Estimated by a model fitted to DFT

[ML-estimated HSE06] 4H-silicon carbide, vanadium-on-silicon substitution paired with a scandium-on-carbon substitution (remark: shallow levels aren't counted): transition level below conduction band (+1/0) = 2.01 eV
[ML-HSE06] alpha-Al2O3 [R-3c], 1NN complex of La occupying one Al site with Re substituting for Al (remark: shallow levels aren't counted): distance of the +4/+3 level below the conduction band = 7.27 eV
[estimated HSE06] monoclinic ZrO2, complex of substitutional P on the Zr sublattice and a C interstitial (remark: shallow levels aren't counted): charge transition level (+3/+1) below the conduction band minimum = 2.36 eV